1. ordered Na0.5Li0.5I [P-3m1]: ML-r²SCAN electronic permittivity by r2SCAN 3.4
2. CsGeON [C2/m]: ML-r²SCAN electronic permittivity 3.4
3. NaV2O5 [Pmmn]: ML-r2SCAN+U and HSE06 electronic permittivity 4.2
4. MnGa2TeSe3 [P1]: ML-HSE electronic permittivity 6.7
5. HgGe2O5 [C2/c]: ML-HSE electronic permittivity 4.0
6. La(OLi)3 [P6_3/m]: ML-r²SCAN electronic permittivity 3.5
7. KTlCl4 [I4_1/a]: ML-r2SCAN and r2SCAN+rVV10 electronic permittivity 3.0
8. AgCuF3 [C2/c]: ML-HSE electronic permittivity 2.8